Estimated by a model fitted to DFT

[ML-predicted HSE06 hybrid DFT] beta-Ga2O3 (C2/m), Se on O's site next to Ti on Ga's site: binding energy of the complex (Se(O)^{••••} + Ti(Ga)^{•} ⇌ (Se(O)-Ti(Ga))^{•••••}, energy released on pairing) = -1.13 eV
[surrogate HSE06 hybrid DFT] 4H-SiC, pair made of S incorporated on the C sublattice and S incorporated on the Si sublattice: binding energy of the complex (S(C)^{••} + S(Si)^{×} ⇌ (S(C)-S(Si))^{••}, energy released on pairing) = 1.42 eV
[ML-estimated HSE06 hybrid DFT] alpha-Al2O3, pair made of Be incorporated on the Al sublattice and Si incorporated on the Al sublattice: binding energy of the complex (neutral defects, energy released on pairing) = 7.13 eV
[ML-predicted HSE06 hybrid DFT] ferroelectric orthorhombic HfO2, pair made of Mg incorporated on the Hf sublattice and Si incorporated on the O sublattice: binding energy of the complex (neutral defects, energy released on pairing) = 5.52 eV
[surrogate HSE06 hybrid DFT] quartz (SiO2) (P3_221), pair made of Nb incorporated on the Si sublattice and interstitial Cu: binding energy of the complex (Fermi energy at mid-gap, energy released on pairing) = -0.1 eV
[estimated HSE06 hybrid DFT] Si, pair made of interstitial C and interstitial Fe: binding energy of the complex (Fermi energy at the conduction band edge, energy released on pairing) = 1.47 eV
[ML-HSE06 hybrid DFT] GaAs, pair made of Re incorporated on the Ga sublattice and interstitial F: binding energy of the complex (Re(Ga)^{••} + F(i)′ ⇌ (Re(Ga)-F(i))^{•}, energy released on pairing) = 0.77 eV
[estimated HSE06 hybrid DFT] wurtzite GaN (P63mc), Zr on Ga's site next to interstitial C: binding energy of the complex (Zr(Ga)^{•} + C(i)′ ⇌ (Zr(Ga)-C(i))^{×}, energy released on pairing) = 1.26 eV
[estimated HSE06 hybrid DFT] AlN, pair made of Sr incorporated on the Al sublattice and interstitial Cl: binding energy of the complex (neutral defects, energy released on pairing) = 3.15 eV